ML-r²SCAN gives Al4O6(OH)4·H2O in C2/c an electronic permittivity by r2SCAN of 2.63.